{"compound": "amorphous TeO2-Ta2O5-SiO2 (molar ratio 75.1:15.6:9.2)", "method": "ML-DFT-r2SCAN", "remark": "a learned potential made the glass", "total dielectric constant (electronic + ionic)": 19.9}
{"compound": "amorphous Nb2O5-Ta2O5-HfO2-Lu2O3 (molar ratio 26.2:22.2:41.3:10.3)", "method": "ML-DFT-r2SCAN", "remark": "a learned potential made the glass", "total dielectric constant (electronic + ionic)": 18.5}
{"compound": "amorphous Si43Al39Ni18 oxynitride with 18% N", "method": "ML-DFT-r2SCAN", "remark": "a learned potential made the glass", "total dielectric constant (electronic + ionic)": 7.49}
{"compound": "amorphous HfO2-Ta2O5-SiO2-Al2O3 (molar ratio 78:6.6:12.1:3.3)", "method": "ML-DFT-r2SCAN", "remark": "a learned potential made the glass", "total dielectric constant (electronic + ionic)": 16.2}
{"compound": "amorphous Zn0.52In0.25Ga0.23O1.24", "method": "ML-DFT-r2SCAN", "remark": "a learned potential made the glass", "total dielectric constant (electronic + ionic)": 13.4}
{"compound": "amorphous SiO2-Al2O3-La2O3 (molar ratio 78.8:17:4.2)", "method": "ML-DFT-r2SCAN", "remark": "a learned potential made the glass", "total dielectric constant (electronic + ionic)": 5.91}
{"compound": "amorphous Si87Sr13 oxynitride with 48% N", "method": "ML-DFT-r2SCAN", "remark": "a learned potential made the glass", "total dielectric constant (electronic + ionic)": 7.5}
{"compound": "amorphous SiO2-ZnO-Al2O3 (molar ratio 71.5:24.9:3.6)", "method": "ML-DFT-r2SCAN", "remark": "a learned potential made the glass", "total dielectric constant (electronic + ionic)": 5.42}